Estimates from a network trained on simulations (not calculations):

ML-HSE06 predicts that Cs2 Ge1 H1 in Pnma, no. 62 has a predicted band gap in the presence of spin-orbit coupling of 1.6 eV. ML-HSE06+D3 gives Au1 Ge12 In11 Se36 in P1, no. 1 a predicted band gap in the presence of spin-orbit coupling of 1.0 eV. ML-HSE06 predicts that Ca3SbP in Cmce has a predicted band gap in the presence of spin-orbit coupling of 1.2 eV. ML-HSE06 gives Bi1 Nb1 O6 Ra1 Ti1 in R3m, no. 160 a predicted band gap in the presence of spin-orbit coupling of 0.8 eV. ML-HSE06 predicts that Ag15 Nb2 S20 V3 in R3c, no. 161 has a predicted band gap in the presence of spin-orbit coupling of 1.7 eV. ML-r2SCAN predicts that Al3 Mn1 Zr2 in Cmmm, no. 65 has a predicted band gap in the presence of spin-orbit coupling of 0.0 eV. ML-r2SCAN+rVV10 predicts that Mg1 P4 Sb4 Si3 Sr8 in C2, no. 5 has a predicted band gap in the presence of spin-orbit coupling of 1.1 eV. ML-r2SCAN+rVV10 gives IrCl4F6 in P21/c a predicted band gap in the presence of spin-orbit coupling of 0.2 eV.